| Compound | Symmetry | System | Theory | Remark | Result |
|---|---|---|---|---|---|
| InSb/Al0.5625In0.4375Sb heterojunction, coherently strained to (001)-oriented In0.125Al0.875Sb | - | - | ML-HSE06 with spin–orbit coupling | this method failed a lab check | valence band offset (InSb relative to In0.4375Al0.5625Sb) 0.4 eV |
| La3AlO6 | Cmc21 | - | ML-r2SCAN | - | bulk modulus 122 GPa |
| crystalline NbAlN2/HfO2 interface, interfacial oxygen 2 nm⁻² | - | - | ML-r2SCAN | a learned potential made the glass | ideal work of separation with unrelaxed surfaces 4.1 J/m2 |
| Cr2MnAuN | Pmm2 | - | ML-HSE06 | - | estimated band-gap energy 0.0 eV |
| La3LuO6 | C2/m, no. 12 | vacancy on the O sublattice (V_O) | ML-DD-RSH-CAM | further charges may be stable | ε(0/-1) − E_v 5.8 eV |
| amorphous Si33Ga13Ge8Se46 | - | - | an ML model of a learned potential | - | density ρ 3.9 g/cc |
| Os in the W matrix (T = 450 K) | - | - | ML-r2SCAN | - | Gibbs free energy of grain boundary segregation -1.3 eV |
| Ca3Zn4Bi2Pd7 | P-6m2, no. 187 | - | ML-PBEsol | - | bulk modulus 89 GPa |